Machine-learning estimates for known or invented materials:

Formula & Method & Free energy of grain boundary segregation [eV] \\
\hline
Tc in the Pt matrix (T = 400 K) & ML-r2SCAN & 0.0 \\